Neural-network predictions for known or invented materials (not calculations):

With ML-HSE06+SOC, we obtain for In0.875Ga0.125As0.125P0.875/MgS0.4375Te0.5625 on GaSb(110) (remark: this method failed a lab check) a VBO (first layer − the second layer) of 0.7 eV.